# Output of a DFT surrogate (not simulated directly)

[ML-r2SCAN with HSE06's shift] amorphous Si85Ga13B2 oxynitride with 22% N (remark: a learned potential made the glass; this method failed a lab check): index of refraction at 633 nm = 1.624
[ML-r2SCAN with HSE06's shift] a-(Al2O3)0.87(Bi2O3)0.13 (remark: a learned potential made the glass; this method failed a lab check): index of refraction at 633 nm = 1.811
[ML-r2SCAN with HSE06's shift] amorphous Zn37Sn33In30 oxide (remark: a learned potential made the glass; this method failed a lab check): index of refraction at 633 nm = 2.103
[ML-r2SCAN with HSE06's shift] a-(TiO2)0.474(GeO2)0.37(La2O3)0.156 (remark: a learned potential made the glass; this method failed a lab check): index of refraction at 633 nm = 2.057
[ML-r2SCAN with HSE06's shift] amorphous Al50Hf41Si9 oxide (remark: a learned potential made the glass; this method failed a lab check): index of refraction at 633 nm = 1.854
[ML-r2SCAN with HSE06's shift] a-Si0.73Al0.16Ca0.11O0.982N0.552 (remark: a learned potential made the glass; this method failed a lab check): index of refraction at 633 nm = 1.726
[ML-r2SCAN with HSE06's shift] amorphous Ag56Pb44 oxide (remark: a learned potential made the glass; this method failed a lab check): index of refraction at 633 nm = 2.376
[ML-r2SCAN with HSE06's shift] a-(Ga2O3)0.426(La2O3)0.213(GeO2)0.361 (remark: a learned potential made the glass; this method failed a lab check): index of refraction at 633 nm = 1.893
[ML-r2SCAN with HSE06's shift] amorphous Ca61B22Al10Y7 oxide (remark: a learned potential made the glass; this method failed a lab check): index of refraction at 633 nm = 1.758
[ML-r2SCAN with HSE06's shift] a-(TiO2)0.44(GeO2)0.369(Ga2O3)0.155(Ta2O5)0.036 (remark: a learned potential made the glass; this method failed a lab check): index of refraction at 633 nm = 1.994
[ML-r2SCAN with HSE06's shift] a-SrO (remark: a learned potential made the glass; this method failed a lab check): index of refraction at 633 nm = 1.885
[ML-r2SCAN with HSE06's shift] a-(HfO2)0.887(SiO2)0.082(Al2O3)0.031 (remark: a learned potential made the glass; this method failed a lab check): index of refraction at 633 nm = 2.031
[ML-r2SCAN with HSE06's shift] a-(Al2O3)0.516(TiO2)0.438(Nb2O5)0.047 (remark: a learned potential made the glass; this method failed a lab check): index of refraction at 633 nm = 1.946
[ML-r2SCAN with HSE06's shift] amorphous Zr56Si20Zn17Te7 oxide (remark: a learned potential made the glass; this method failed a lab check): index of refraction at 633 nm = 2.017
[ML-r2SCAN with HSE06's shift] amorphous Sn43Sr36In21 oxide (remark: a learned potential made the glass; this method failed a lab check): index of refraction at 633 nm = 1.969
[ML-r2SCAN with HSE06's shift] a-(MgO)0.341(GeO2)0.295(Ga2O3)0.136(ZnO)0.227 (remark: a learned potential made the glass; this method failed a lab check): index of refraction at 633 nm = 1.816
[ML-r2SCAN with HSE06's shift] a-(La2O3)0.48(Bi2O3)0.29(Al2O3)0.13(Ta2O5)0.1 (remark: a learned potential made the glass; this method failed a lab check): index of refraction at 633 nm = 2.143
[ML-r2SCAN with HSE06's shift] a-(ZrO2)0.773(Ta2O5)0.227 (remark: a learned potential made the glass; this method failed a lab check): index of refraction at 633 nm = 2.177
[ML-r2SCAN with HSE06's shift] amorphous 81.7HfO2–14.2B2O3–4.1Al2O3 (mol%) (remark: a learned potential made the glass; this method failed a lab check): index of refraction at 633 nm = 1.967
[ML-r2SCAN with HSE06's shift] a-Si0.65Ca0.26Zr0.09O1.331N0.273 (remark: a learned potential made the glass; this method failed a lab check): index of refraction at 633 nm = 1.714
[ML-r2SCAN with HSE06's shift] amorphous Zn37Ti30Te22Ga11 oxide (remark: a learned potential made the glass; this method failed a lab check): index of refraction at 633 nm = 2.129
[ML-r2SCAN with HSE06's shift] amorphous B70Mg18Ca12 oxide (remark: a learned potential made the glass; this method failed a lab check): index of refraction at 633 nm = 1.573
[ML-r2SCAN with HSE06's shift] amorphous K63Se37 oxide (remark: a learned potential made the glass; this method failed a lab check): index of refraction at 633 nm = 1.713
[ML-r2SCAN with HSE06's shift] amorphous La58Al27Si15 oxynitride with 36% N (remark: a learned potential made the glass; this method failed a lab check): index of refraction at 633 nm = 2.136
[ML-r2SCAN with HSE06's shift] a-(La2O3)0.352(Y2O3)0.211(ZrO2)0.25(HfO2)0.188 (remark: a learned potential made the glass; this method failed a lab check): index of refraction at 633 nm = 2.066
[ML-r2SCAN with HSE06's shift] a-Ga0.87La0.13O0.435N0.71 (remark: a learned potential made the glass; this method failed a lab check): index of refraction at 633 nm = 2.258
[ML-r2SCAN with HSE06's shift] a-(Y2O3)0.275(TiO2)0.551(Bi2O3)0.174 (remark: a learned potential made the glass; this method failed a lab check): index of refraction at 633 nm = 2.249
[ML-r2SCAN with HSE06's shift] a-Pb0.36Al0.33B0.31O0.528N0.528 (remark: a learned potential made the glass; this method failed a lab check): index of refraction at 633 nm = 2.167
[ML-r2SCAN with HSE06's shift] a-Ga0.71Mg0.29O1.107N0.165 (remark: a learned potential made the glass; this method failed a lab check): index of refraction at 633 nm = 1.898
[ML-r2SCAN with HSE06's shift] a-(Al2O3)0.444(SiO2)0.387(Na2O)0.169 (remark: a learned potential made the glass; this method failed a lab check): index of refraction at 633 nm = 1.555
[ML-r2SCAN with HSE06's shift] a-(Al2O3)0.667(BaO)0.183(HfO2)0.15 (remark: a learned potential made the glass; this method failed a lab check): index of refraction at 633 nm = 1.719
[ML-r2SCAN with HSE06's shift] a-Al0.8Y0.12La0.08O0.766N0.49 (remark: a learned potential made the glass; this method failed a lab check): index of refraction at 633 nm = 1.940